Machine-learning estimates for materials that may not exist (not simulated directly):

Crystal, Symmetry, Case, Functional, Remark, Result
a-SiAsTe (atomic ratio Si:As:Te = 9:25:66), -, -, an ML model of a learned potential, -, specific mass 5.18 g/cm³
monolayer HfSe2 on Au(111), -, -, ML-r2SCAN+rVV10, -, work of adhesion W_adh for rigid separation 0.58 J/m²
a-Si₂₉W₃.₂O₆₇.₇, -, -, ML-r2SCAN+rVV10, a learned potential made the glass, gravimetric density 2.70 g/cm³
LaAlO₃ (112̄0)–Tl (0001) interface, -, -, ML-r2SCAN+rVV10, this method failed a lab check, work of separation 0.54 J/m²
monoclinic ThMnCl₆ (thorium manganese chloride), "P2/c, no. 13", -, ML-HSE06, -, ΔEf -2.09 eV atom⁻¹
amorphous Ge81Cu19 oxynitride with 38% N, -, -, ML-HSE06, a learned potential made the glass, predicted electronic gap counting tail states 3.21 eV
I4/mmm Bi2O2Se(101) on Fm-3m Mg2Sn(111), -, -, ML-r2SCAN+rVV10 with HSE06 band edges, -, VBM of Bi₂O₂Se relative to Mg₂Sn -1.92 eV
Mn2AlSi, I4/mmm, -, ML-r2SCAN, -, plasma energy ħω_p 3.98 eV
orthorhombic BaF₃ (barium fluoride), "Pmmn, no. 59", "(010) surface plane, from the bulk band edges", ML-r2SCAN, -, ionization potential 8.12 eV
"I4/mcm Co2B(211) on Fd-3m Ge(110), fit 2", -, -, ML-r2SCAN+rVV10, this method failed a lab check, work of separation 2.81 J/m²
orthorhombic intermetallic Mn₂NiSn(112) surface, "Imm2, no. 44", -, ML-RPBE, -, ΔE_ads(OH) at the RPBE level -0.43 eV
a-SiO₂ with a NbPt metal gate, -, -, ML-r2SCAN, a learned potential made the glass, work of adhesion Wad for rigid separation 1.30 J/m²
TaIr3B4, Immm, (015) surface, an ML model of the study of adsorption in HSE06+D4 (starting from r2SCAN's structures), -, HSE06+D4 adsorption energy of hydrogen -0.77 eV
monoclinic Ca₃Fe₄Ge₃IrO₁₇, "P2₁, no. 4", -, ML-r2SCAN+U, -, effective hole mass 8.6 mₑ
ML Sb₂Te₃/Pb (100), -, -, ML-r2SCAN+rVV10 with HSE06 band edges, this method failed a lab check, φBn -0.22 eV
monoclinic La₄B₃C₄, "P2/m, no. 10", -, ML-r2SCAN, -, modulus of rigidity 38.3 GPa
monoclinic K₃SrIn₂N₁₇ (potassium strontium indium nitride), "Cm, no. 8", -, ML-r2SCAN, -, ΔEf -0.11 eV atom⁻¹
In₀.₁₂₅Al₀.₆₈₇₅Ga₀.₁₈₇₅As/GaAs₀.₇₅P₀.₂₅ interface (substrate: GaAs(110)), -, -, ML-HSE06 + SOC, this method failed a lab check, VBM of In₀.₁₂₅Al₀.₆₈₇₅Ga₀.₁₈₇₅As relative to GaAs₀.₇₅P₀.₂₅ -0.24 eV
Ba2Sc2O5, C2/c, "Sc migration by the interstitial mechanism, charge: -1, path: the easiest", ML-HSE06 on a learned potential's paths, -, barrier height for migration 1.24 eV
monoclinic BiPtO₃ (bismuth platinum oxide), "C2/m, no. 12", -, ML-HSE06, -, predicted energy band gap 1.26 eV
orthorhombic Ni₁₂AlB₅ (nickel aluminum boride), "Immm, no. 71", (110) surface plane, ML-r2SCAN, -, surface energy per unit area 2.42 J/m²
monoclinic nickel pyrophosphate, "C2/c, no. 15", -, ML-r2SCAN+U, -, effective hole mass 8.9 mₑ
tetragonal La₂SnTe (lanthanum tin telluride), "P4̄m2, no. 115", -, ML-r2SCAN, -, predicted energy band gap 0.00 eV
cubic intermetallic TmAu₂Cd, "Fm3̄m, no. 225", -, ML-r2SCAN, -, ΔEf -0.73 eV atom⁻¹
hexagonal mercury selenide, "P6₃mc, no. 186", antisite mercury on the selenium sublattice, ML-HSE06, further charges may be stable, charge-state transition level (+1/0) referenced to the VBM 0.18 eV
orthorhombic intermetallic BaMg₅In₃Sn₈(010) surface, "Cmmm, no. 65", -, ML-r2SCAN, -, workfunction 3.88 eV
orthorhombic Y₆In₅Fe₅O₂₄ (yttrium indium iron oxide), "Pmmn, no. 59", -, ML-r2SCAN, -, electronic contribution to the dielectric constant 4.92
triclinic CaTi₂O₅ (calcium titanium oxide), "P1̄, no. 2", -, ML-r2SCANh, without LO-TO splitting, ω_max(Γ) 865 cm-1
orthorhombic intermetallic ScPtIn(130) surface, "Cmcm, no. 63", -, ML-r2SCAN, -, workfunction 3.93 eV
ML PtSe₂/VTe₂, -, -, ML-r2SCAN+rVV10 with HSE06 band edges, this method failed a lab check, φBn 0.81 eV
rhombohedral LiAtF₂, "R3̄m, no. 166", -, ML-r2SCAN+rVV10, -, predicted energy band gap 0.24 eV
monolayer WS2 on Bi(0001), -, -, ML-r2SCAN+rVV10 with HSE06 band edges, this method failed a lab check, φBn 0.31 eV